Surrogate-model predictions

P63/mmc Ti2AlN(0001) on Pmmn Ag3Sn(100) was studied in surrogate r2SCAN+rVV10, where its work of separation equals 3.66 J/m².
Within surrogate r2SCAN+rVV10, GaSb(100) on NiO(100) is found to have a work of separation of 0.99 J/m².
Within surrogate r2SCAN+rVV10, Ta(110) on IrO$_{2}$(110) is found to have a work of separation of 5.13 J/m².
Within surrogate r2SCAN+rVV10, cubic CdSe(111)A on TlBiTe$_{2}$(0001) is found to have a work of separation of 0.43 J/m².
Ba(110)/MoSi-terminated Mo$_{3}$Si(001) (A15 type) was studied in surrogate r2SCAN+rVV10 (remark: this method has passed no lab check, and failed one on pairs that react), where its work of separation equals 2.03 J/m².
Ir(111)/WO$_{2}$(111) (tugarinovite type) was studied in surrogate r2SCAN+rVV10 (remark: this method has passed no lab check, and failed one on pairs that react), where its work of separation equals 2.59 J/m².
P63mc ZnO(10-10) on Pm-3m BaSnO3(100) was studied in surrogate r2SCAN+rVV10, where its work of separation equals 1.45 J/m².
Within surrogate r2SCAN+rVV10, TaNi$_{3}$(010) on Mg$_{3}$Sb$_{2}$(10$\bar{1}$1) (remark: this method failed a lab check: work of separation) is found to have a work of separation of 2.8 J/m².
Within surrogate r2SCAN+rVV10, Na(110)/Ti-terminated Ti$_{2}$SnC(0001) (211 MAX type) (remark: this method has passed no lab check, and failed one on pairs that react) is found to have a work of separation of 1.3 J/m².
ZrRh$_{3}$(110) on GaAs(100) was studied in surrogate r2SCAN+rVV10 (remark: this method failed a lab check: work of separation), where its work of separation equals 3.34 J/m².
Within surrogate r2SCAN+rVV10, CoAl(110)/B-terminated ZrB$_{2}$(0001) (aluminium diboride type) (remark: this method has passed no lab check, and failed one on pairs that react) is found to have a work of separation of 4.73 J/m².
Within surrogate r2SCAN+rVV10, TiC(100) on HfGe$_{2}$(001) is found to have a work of separation of 2.28 J/m².
Au(001)/Mo-terminated Mo$_{2}$B(001) (CuAl2 type) was studied in surrogate r2SCAN+rVV10 (remark: this method has passed no lab check, and failed one on pairs that react), where its work of separation equals 3.8 J/m².
Within surrogate r2SCAN+rVV10, LaMg(100) on ThO$_{2}$(111) (remark: this method failed a lab check: work of separation) is found to have a work of separation of 1 J/m².
P4/mbm Ta3B2(111) on P4/mmm CuAu(110) was studied in surrogate r2SCAN+rVV10, where its work of separation equals 3.73 J/m².
Within surrogate r2SCAN+rVV10, NiAl(110) on Ti$_{2}$AlN(0001) is found to have a work of separation of 4.4 J/m².
Within surrogate r2SCAN+rVV10, P-62m TaN(11-20) on P4/mmm FePd(001) is found to have a work of separation of 4.24 J/m².
K(100) on YScO$_{3}$(100) was studied in surrogate r2SCAN+rVV10 (remark: this method failed a lab check: work of separation), where its work of separation equals 0.54 J/m².
Within surrogate r2SCAN+rVV10, Ir$_{3}$Si(101) on TiAl(001) is found to have a work of separation of 5.86 J/m².
Within surrogate r2SCAN+rVV10, MgAu(110) on LiCl(100) (remark: this method failed a lab check: work of separation) is found to have a work of separation of 0.34 J/m².
Within surrogate r2SCAN+rVV10, β-Co(100) on PbO(100) (remark: this method failed a lab check: work of separation) is found to have a work of separation of 0.88 J/m².
Pt(100) on V(100) was studied in surrogate r2SCAN+rVV10, where its work of separation equals 5.69 J/m².
Fddd TiSi2(001) on F-43m AlAs(111)A was studied in surrogate r2SCAN+rVV10 (remark: this method failed a lab check: work of separation), where its work of separation equals 1.54 J/m².
ThIr$_{5}$(0001) on Ag(100) was studied in surrogate r2SCAN+rVV10, where its work of separation equals 3.09 J/m².